Provenance: each value below was estimated by a machine-learned model emulating the named method, and none was calculated or measured. Some random noise has been added.

The predicted total cluster binding energy for a single Ga2BiV defect in Si-I (remark: all defects neutral), using ML-HSE06, is 4.89 eV.
For a pair made of the Pd interstitial and the Ta interstitial in zinc-blende Si0.5Ge0.5 (an ordered alloy), ML-HSE06 gives the complex binding energy (neutral pair from neutral constituents, energy cost of separating the pair) as about 0.9 eV.
The predicted binding energy (positive if they attract) (between neutral defects) for the Sb_Ge–Sn_Si pair in zinc-blende Si0.5Ge0.5 (No. 216, atomically ordered alloy), using ML-HSE06, is 0.14 eV.
If ML-HSE06 is used for cobalt on a lattice site next to a silver interstitial defect in α-germanium, the resulting pairing energy for neutral pair from neutral constituents (isolated defects minus complex) is 1.40 eV.
With ML-HSE06, the vacancy-dopant cluster binding energy (amount by which the neutral cluster lies below all its isolated neutral parts) for a vacancy whose nearest neighbours include two Sn and one Al in diamond-cubic germanium (Fd$\bar{3}$m) is 1.7 eV.
Next is Ag on Si's site next to W on Si's site in diamond cubic Si (Fd-3m), where ML-HSE06 puts the complex binding energy (energy cost of separating the pair) for neutral defects at about 0.8 eV.
ML-HSE06 predicts the total complex binding energy (summed formation energies of the neutral constituents minus that of the neutral cluster) for the TeBeV cluster in α-Ge to be 3.0 eV.
Within the ML-HSE06 approximation, the binding energy (positive if they attract) (between neutral defects) for a substitutional gallium atom adjacent to a substitutional sodium atom in diamond cubic Si takes the value about 1.7 eV.
